* amorphous Ga49Ti20Si16Ta15 oxide: ML-r²SCAN+rVV10 (remark: a learned potential made the glass) modulus of elasticity 92 GPa